Approximate values from a learned model (not first-principles results):

Crystal  Symmetry  Method  Result
Rh9InAl2  P4/mmm  ML-r2SCAN  lowest plasmon 19.7 eV
Ca4USe5  P-6m2  ML-r2SCAN+rVV10  interband ε2 (5 eV) 6.98
Sr2Y2Pu2Al2InRh6  I4mm  ML-r2SCAN  elastic constant (C33) 99 GPa
TaMoSe4  P-6m2  ML-r2SCAN+rVV10  resistivity times mean free path 62.2 ×10⁻¹⁶ Ω m²